| Compound | Symmetry | System | Theory | Remark | Result |
|---|---|---|---|---|---|
| As16S17 | P2 | - | ML-r²SCAN | - | electronic permittivity by r2SCAN 5.55 |
| Hg2Zn17 | Fd-3m | (2 1 1) surface | ML-r²SCAN+rVV10 | - | surface energy 0.99 J/m2 |
| NaO5Sc3 | Cmcm | - | ML-r²SCAN+rVV10 | - | shear modulus 69 GPa |
| amorphous Mg53Cu43Ga4 oxide | - | - | ML-r²SCAN+rVV10 | a learned potential made the glass | Young's modulus 103 GPa |
| Fm-3m CaS(100)/Pm-3m SrZrO3(100) heterostructure | - | - | ML-r²SCAN+rVV10 with HSE06 band edges | - | valence offset (film less substrate) 1.47 eV |
| MgBaO2 | Pmc21 | (110) surface, from the bulk band edges | ML-r²SCAN | - | ionization energy 3.76 eV |
| NdBO3 | C2 | - | ML-r²SCAN | without LO-TO splitting | top optical phonon 1353 cm-1 |
| Sr4Ca2ThTi2W2O18 | R-3m | (0001) surface | ML-r²SCAN | - | ionization energy 5.20 eV |
| O10Sb5Sr12Y | Fm-3m | - | ML-r²SCAN | - | energy of formation -2.47 eV/atom |
| Y3HgSe2 | Immm | (112) surface | ML-r²SCAN | - | work function 3.14 eV |
| Cu2NSe3 | Cc | - | ML-r²SCANh | - | energy of formation 0.08 eV/atom |
| amorphous Ta68Ge32 oxide | - | - | ML-r²SCAN with HSE06's shift | a learned potential made the glass; this method failed a lab check | estimated Tauc gap 4.88 eV |
| 1L-MoS2/VS2 interface | - | - | ML-r²SCAN+rVV10 with HSE06 band edges | this method failed a lab check | electron barrier 1.34 eV |
| ZrNiPtAl | F-43m | (111) surface | ML-r²SCAN | - | work function 4.57 eV |
| amorphous SrO-Al2O3-GeO2 (molar ratio 62.2:22:15.9) | - | - | an ML model of a learned potential | - | density 3.86 g/cm³ |
| H3N2NaZn | P21/m | - | ML-vdW-DF3-opt2 | - | estimated band gap 1.46 eV |
| Al4CuPd2 | P4/mmm | - | ML-r²SCAN | - | bulk modulus 136 GPa |
| amorphous Se94Mg6 oxide | - | - | ML-HSE06 | a learned potential made the glass | estimated gap with tail states 4.20 eV |
| Fm-3m Li2O(111)/Fm-3m Rb2O(111) heterostructure | - | - | ML-r²SCAN+rVV10 with HSE06 band edges | - | valence offset (film less substrate) -1.92 eV |
| amorphous Se71Ba19In10 | - | - | ML-r²SCAN with HSE06's shift | a learned potential made the glass; this method failed a lab check | estimated Tauc gap 1.71 eV |
| Zr2TeSe | P4mm | (111) surface | ML-RPBE | - | adsorption energy of H by RPBE -0.77 eV |
| InxGa1−xAs (x = 0.9375)/In0.9375Al0.0625As0.125P0.875 heterostructure on a (001) InP substrate | - | - | ML-HSE06 + spin-orbit coupling | this method failed a lab check | electron barrier from the first layer into the second 0.50 eV |
| Pnma SrCO3(101)/Immm Rb2PtS2(001) heterostructure | - | - | ML-r²SCAN+rVV10 with HSE06 band edges | - | valence offset (film less substrate) -3.48 eV |
| CoAl(110) on LaInO3(010) (orthorhombic perovskite structure) | - | - | ML-r²SCAN+rVV10 with HSE06 band edges | - | electron barrier 1.55 eV |